Surrogate-model predictions

According to estimated HSE06 hybrid DFT, C on In's site next to Si on In's site in zinc-blende InP (space group F-43m) has a binding energy (positive if they attract) (C_In(-1) + Si_In(+1) → C_In–Si_In(0)) of 0.52 eV. According to estimated HSE06 hybrid DFT, O on As's site next to interstitial Na in zinc-blende GaAs (space group F-43m) (remark: shallow levels aren't counted) has a transition level below conduction band (+2/0) of 0.89 eV. According to ML-predicted HSE06 hybrid DFT, P on Zr's site next to Y on Zr's site in monoclinic ZrO2 (space group P21/c) (remark: shallow levels aren't counted) has a transition level above valence band (-2/-4) of 5.08 eV. According to ML-estimated HSE06 hybrid DFT, Bi(C)–Bi(Si) in 3C-SiC (remark: shallow levels aren't counted) has a transition level above valence band (+1/0) of 2.06 eV. According to surrogate HSE06 hybrid DFT, La on Ga's site next to Li on Ga's site in wurtzite GaN (space group P63mc) has a binding energy (positive if they attract) (La_Ga(+1) + Li_Ga(0) → La_Ga–Li_Ga(+1)) of 1.59 eV. At the ML-estimated HSE06 hybrid DFT level, F(O)–Zr(Al) in theta-Al2O3 shows a binding energy (positive if they attract) (between neutral defects) of 1.72 eV. According to ML-predicted HSE06 hybrid DFT, Re on Hf's site next to Ta on Hf's site in monoclinic HfO2 (space group P21/c) (remark: shallow levels aren't counted) has a transition level above valence band (+4/+3) of 1.72 eV. According to estimated HSE06 hybrid DFT, Fe(Ga)–Mo(Ga) in β-Ga2O3 (space group C2/m, #12) (remark: shallow levels aren't counted) has a transition level below conduction band (0/-1) of 0.34 eV. At the ML-estimated HSE06 hybrid DFT level, Ge(Si)–Cu(i) in α-quartz SiO2 (space group P3_221, #154) shows a binding energy (positive if they attract) (between neutral defects) of 1.27 eV. According to ML-estimated HSE06 hybrid DFT, Al(B)–K(i) in h-BN (space group P6_3/mmc, #194) (remark: shallow levels aren't counted) has a transition level above valence band (+1/-1) of 3.77 eV. According to estimated HSE06 hybrid DFT, Bi on Ge's site next to N on Ge's site in diamond-cubic Ge (space group Fd-3m) has a binding energy (positive if they attract) (between neutral defects) of 1.69 eV. At the ML-predicted r2SCAN meta-GGA level, the Br–vacancy pair moving on the O sublattice in rhombohedral LiTaO3 (3+ charge state) shows a migration barrier of 2.24 eV. At the surrogate HSE06 hybrid DFT level, migration of the Hf interstitial in wurtzite AlN (1+ charge state) shows a migration barrier of 1.68 eV. According to ML-predicted HSE06 hybrid DFT, migration of the Ca interstitial in cuprite Cu2O (2+ charge state) has a migration barrier of 0.32 eV. At the ML-predicted HSE06 hybrid DFT level, Re(Mo)–Cl(i) in molybdenite (MoS2) (space group P6_3/mmc, #194) shows a binding energy (positive if they attract) (Fermi level at the valence band's top) of -0.25 eV. At the ML-predicted HSE06 hybrid DFT level, migration of the Co interstitial in zincblende AlAs (3+ charge state) shows a migration barrier of 1.23 eV.